ML-r²SCAN+rVV10 predicts that the interface between niobium(110) and cadmium fluoride (110) (fluorite type) (remark: this method failed a lab check) has an interfacial cleavage energy of 2.20 J m-2.
ML-r²SCAN+rVV10 gives the interface between vanadium(110) and silicon carbide (10−10) (4H structure) (remark: this method failed a lab check) an interfacial cleavage energy of 4.53 J m-2.
ML-r²SCAN+rVV10 gives the interface between palladium(001) and tantalum disilicide (11−21) (C40 type) (remark: this method failed a lab check) an interfacial cleavage energy of 4.67 J m-2.
ML-r²SCAN+rVV10 predicts that the interface between ruthenium(0001) and ditantalum silicide (101) (CuAl2 type) (remark: this method failed a lab check) has an interfacial cleavage energy of 5.18 J m-2.
ML-r²SCAN+rVV10 predicts that the interface between indium(101) and yttrium monosilicide (010) (CrB type) (remark: this method failed a lab check) has an interfacial cleavage energy of 1.60 J m-2.
ML-r²SCAN+rVV10 gives the interface between silver(001) and Ti-terminated pentatitanium trisilicide (10−11) (Mn5Si3 type) (remark: this method failed a lab check) an interfacial cleavage energy of 2.49 J m-2.
ML-r²SCAN+rVV10 gives the interface between lead(111) and lead tungstate (101) (scheelite type) (remark: this method failed a lab check) an interfacial cleavage energy of 0.34 J m-2.
ML-r²SCAN+rVV10 gives the interface between titanium(0001) and calcium zirconate (001) (orthorhombic perovskite type) (remark: this method failed a lab check) an interfacial cleavage energy of 2.56 J m-2.